Estimates, from a fitted model

# ML-estimated volume per atom [Å³]; ML-estimated formation enthalpy [eV/atom]; ML-estimated highest phonon frequency [cm⁻¹]
BiSnRbS$_4$ = 28.3 -0.71 352
WAs$_3$O$_9$ = 13.82 -1.60 1012
Al$_7$Dy$_4$Si$_5$ = 18.39 -0.53 371
scandium iodide (ScI$_3$) = 38.3 -1.40 248
LiSrBa$_2$B$_2$O$_6$F = 13.68 -3.13 1328
cesium tetrachloromanganate(II) (Cs$_2$MnCl$_4$) = 32.2 -2.06 248
Ba$_4$KAs$_3$O = 31.9 -1.49 361
Ta$_4$YS$_8$ = 19.17 -1.42 420
IrMn$_3$Fe$_3$La$_4$Ce = 21.7 -0.18 263
LaAsIr = 21.8 -1.08 233
HgNb$_2$Nd$_4$Li$_2$O$_{13}$ = 12.93 -3.05 746
tin(IV) chloride (SnCl$_4$) = 31.7 -1.07 402
HgCuAsS$_3$ = 21.0 -0.24 378
AgS$_2$Tb = 22.3 -1.53 290
LaK$_3$Si$_2$O$_7$ = 16.08 -3.00 994
Mg$_4$SrSi$_3$ = 22.1 -0.33 322
Y$_{0.46}$Er$_{0.54}$AlO$_3$ = 10.42 -3.75 778
RbP2H4PdO9 (P-1) = 12.50 -1.75 2620
Cs$_{0.6}$Rb$_{1.4}$HgF$_4$ = 20.7 -2.41 402
H$_5$PbC$_2$BrN$_6$O = 12.07 -0.11 3620
Al$_2$Ag$_2$GeO$_6$ = 13.46 -2.12 920
AlSb2O4 = 15.24 -2.10 807
Ti3Pd = 16.19 -0.39 298
K2Li2B2S5 = 22.0 -1.11 959